Learned estimates of DFT results for possibly hypothetical materials (not simulated directly).

compound; space group; functional; bulk modulus B0 [GPa]
Au2 La1 Y1; Amm2, orthorhombic; ML-r2SCAN; 78